Predictions of a model fitted to DFT (not calculations)

CuMg3La4Ca4Sb4O24 (Pc) / ML-r2SCAN+rVV10 / enthalpy of formation: -2.81 eV per atom
VCu3Se4 (P31m) / ML-r2SCAN+rVV10 / static relative permittivity: 9.3